Task: estimate the ML-r2SCAN+rVV10 with HSE06 band edges result for ScPd3(110) deposited on LaSF(001) (remark: this method failed a lab check).
Answer: E_c − E_F at the interface -0.07 eV

Task: estimate the ML-r2SCAN+rVV10 with HSE06 band edges result for Fe(110) deposited on ZnGeSb2(110) [I-42d] (remark: this method failed a lab check).
Answer: E_c − E_F at the interface 0.31 eV

Q: What does ML-r2SCAN+rVV10 with HSE06 band edges give for Ti(0001) deposited on ferroelectric orthorhombic ZrO2(110) (remark: this method failed a lab check)?
A: The E_c − E_F at the interface is 0.89 eV.

Q: What does ML-r2SCAN+rVV10 with HSE06 band edges give for MnGa(110) deposited on PtS2(0001) (remark: this method failed a lab check)?
A: The E_c − E_F at the interface is 0.50 eV.

Q: What does ML-r2SCAN+rVV10 with HSE06 band edges give for Mg(10-11) deposited on Y2O3(110) (remark: this method failed a lab check)?
A: The E_c − E_F at the interface is 1.12 eV.

Q: What does ML-r2SCAN+rVV10 with HSE06 band edges give for Im-3m Mo(100) on P63/mmc YCuO2(10-10) (remark: this method failed a lab check)?
A: The E_c − E_F at the interface is 1.72 eV.

Q: What does ML-r2SCAN+rVV10 with HSE06 band edges give for Pnma NiGe(011) on P-4m2 AlInAs2(112) [zincblende (110)] (remark: this method failed a lab check)?
A: The E_c − E_F at the interface is 0.67 eV.

Task: estimate the ML-r2SCAN+rVV10 with HSE06 band edges result for PrHg(110) deposited on Sb2TeSe2(0001) (remark: this method failed a lab check; 4f levels left out).
Answer: E_c − E_F at the interface -0.19 eV

Task: estimate the ML-r2SCAN+rVV10 with HSE06 band edges result for tetragonal YSi2(103) deposited on Sr2Si(010) (remark: this method failed a lab check).
Answer: E_c − E_F at the interface 0.32 eV

Q: What does ML-r2SCAN+rVV10 with HSE06 band edges give for TbMg(100) deposited on LiF(100) (remark: this method failed a lab check; 4f levels left out)?
A: The E_c − E_F at the interface is 3.77 eV.

Task: estimate the ML-r2SCAN+rVV10 with HSE06 band edges result for Y2C(0001) deposited on CaF2(111) (remark: this method failed a lab check).
Answer: E_c − E_F at the interface 1.49 eV

Task: estimate the ML-r2SCAN+rVV10 with HSE06 band edges result for Cu2SnTe3(010) deposited on Bi2Al4O9(010) (remark: this method failed a lab check).
Answer: E_c − E_F at the interface 1.27 eV

Q: What does ML-r2SCAN+rVV10 with HSE06 band edges give for Nb5Ge3(211) deposited on Bi4Ge3O12(110) (remark: this method failed a lab check)?
A: The E_c − E_F at the interface is 1.73 eV.

Task: estimate the ML-r2SCAN+rVV10 with HSE06 band edges result for Ru(0001) deposited on MgGeAs2(110) (remark: this method failed a lab check).
Answer: E_c − E_F at the interface 0.47 eV

Task: estimate the ML-r2SCAN+rVV10 with HSE06 band edges result for P-3m1 ZrTe2(0001) on P21/c Ba2TiO4(010) (remark: this method failed a lab check).
Answer: E_c − E_F at the interface 4.72 eV

Q: What does ML-r2SCAN+rVV10 with HSE06 band edges give for ZrW2(110) deposited on Mg3Nb6O11(01-12) (remark: this method failed a lab check)?
A: The E_c − E_F at the interface is 0.45 eV.

Task: estimate the ML-r2SCAN+rVV10 with HSE06 band edges result for WB(001) deposited on InSe(0001) [P63/mmc] (remark: this method failed a lab check).
Answer: E_c − E_F at the interface -0.15 eV

Task: estimate the ML-r2SCAN+rVV10 with HSE06 band edges result for Fm-3m Ir(111) on Fd-3m Y2Ti2O7(110) (remark: this method failed a lab check).
Answer: E_c − E_F at the interface 1.26 eV

Q: What does ML-r2SCAN+rVV10 with HSE06 band edges give for hexagonal La(0001) deposited on BaO2(001) (remark: this method failed a lab check)?
A: The E_c − E_F at the interface is 0.86 eV.

Task: estimate the ML-r2SCAN+rVV10 with HSE06 band edges result for MoC(10-10) deposited on MgSiAs2(110) (remark: this method failed a lab check).
Answer: E_c − E_F at the interface 0.55 eV

Task: estimate the ML-r2SCAN+rVV10 with HSE06 band edges result for MgAg(110) deposited on RbNdO2(0001) (remark: this method failed a lab check; 4f levels left out).
Answer: E_c − E_F at the interface 4.20 eV

Q: What does ML-r2SCAN+rVV10 with HSE06 band edges give for Pt(111) deposited on InP(110) (remark: this method failed a lab check)?
A: The E_c − E_F at the interface is 0.26 eV.

Task: estimate the ML-r2SCAN+rVV10 with HSE06 band edges result for CuAu(001) deposited on BiOCl(001) (remark: this method failed a lab check).
Answer: E_c − E_F at the interface -0.41 eV

Q: What does ML-r2SCAN+rVV10 with HSE06 band edges give for WSi2(101) deposited on ScPtSb(110) (remark: this method failed a lab check)?
A: The E_c − E_F at the interface is 0.72 eV.